Learned estimates of DFT results for known or invented materials (not calculations).

Within ML-HSE06, the S vacancy in tetragonal lanthanum sulfide LaS3 (P-421m) (remark: further charges may be stable) is found to have an acceptor ionization energy (-/0) of 2.01 eV.
Within ML-r2SCAN, PtGe on a CdS(10-10) substrate is found to have an interfacial energy σ of 0.94 J m⁻².
C on O's site in SrGa2Ge2O8 (P21/c) was studied in ML-HSE06 (remark: further charges may be stable), where its acceptor ionization energy (-/0) equals 4.02 eV.
monoclinic rubidium hafnium vanadium nitride RbHf4V2N9 (C2/m) was studied in ML-r2SCAN, where its estimated E_g equals 1.75 eV.
orthorhombic platinum vanadium selenide PtVSe5 (Cmcm) was studied in ML-r2SCAN+rVV10, where its estimated E_g equals 0.00 eV.
Within ML-r2SCAN+rVV10 with HSE06 band edges, the Sb(0001) (R-3m)/ScN(100) (Fm-3m) interface (remark: this method failed a lab check) is found to have a Φ_Bn of 0.37 eV.
Within ML-r2SCAN, rhombohedral CuOSrTe2Y (R3m) is found to have an estimated E_g of 1.24 eV.
The (11-20) surface of Mo4P3Te2 (R3m) was studied in ML-r2SCAN, where its work function φ equals 4.60 eV.
Within ML-r2SCAN+rVV10 with HSE06 band edges, H in an interstitial position in monoclinic rubidium europium iodide RbEu2I5 (P21/c) (in the growth regime where the defect forms most readily) (remark: further charges may be stable) is found to have a formation energy for E_F in the middle of the band gap of 1.63 eV.
The neutral Ta vacancy in monoclinic HfN5O4TaZn7 (Cc) (Ta-rich) was studied in ML-r2SCAN, where its ΔE_f equals 10.70 eV.
single-layer BiOCl/Au(110) was studied in ML-r2SCAN+rVV10 with HSE06 band edges (remark: this method failed a lab check), where its Φ_Bn equals -0.09 eV.
A Mg dopant on a Ga site in orthorhombic barium gallium fluoride BaGaF5 (P212121) was studied in ML-DD-RSH-CAM (remark: further charges may be stable), where its acceptor ionization energy (-/0) equals 4.42 eV.